At the ML-r2SCAN+rVV10 level, In$_{2}$Sn$_{3}$Br$_{8}$ (space group C2/m) shows a hole mass of 1.05 m_e.
According to ML-r²SCAN, Zn$_{5}$O$_{2}$(PO$_{4}$)$_{2}$ (space group P$\bar{1}$) has a hole mass of 4.0 m_e.
At the ML-r²SCAN level, LiEr$_{2}$(SO$_{4}$)$_{2}$F$_{3}$ (space group Pbcn) shows a hole mass of 11.6 m_e.
According to ML-r2SCAN+U, ZrU$_{3}$O$_{4}$F$_{8}$ (space group Pbam) has a hole mass of 18.5 m_e.
According to ML-r²SCAN, Ba$_{4}$Ti$_{3}$O$_{10}$ (space group C2/c) has a hole mass of 6.6 m_e.
According to ML-r2SCAN+rVV10, Rb$_{5}$NaO$_{2}$Br$_{2}$ (space group Amm2) has a hole mass of 2.56 m_e.
According to ML-r²SCAN, Mn(HF)(NaF$_{4}$)$_{2}$F (space group P2$_{1}$/m) has a hole mass of 11.3 m_e.
At the ML-r2SCAN+rVV10 level, Rb$_{4}$Ag$_{2}$SbP (space group Amm2) shows a hole mass of 2.88 m_e.
According to ML-r²SCAN, Fr$_{2}$KAl$_{3}$F$_{12}$ (space group R$\bar{3}$m) has a hole mass of 17.6 m_e.
At the ML-r2SCAN+rVV10 level, SrCdCl4 (space group I41/a) shows a hole mass of 4.7 m_e.
According to ML-r2SCAN+rVV10, BiH31C32S4N6Cl6 (space group C2) has a hole mass of 10.2 m_e.
At the ML-r2SCAN+rVV10, averaged at 300 K level, C$_{10}$H$_{14}$MnO$_{9}$ (space group P$\bar{1}$) shows a mean hole mass of 17.6 mₑ.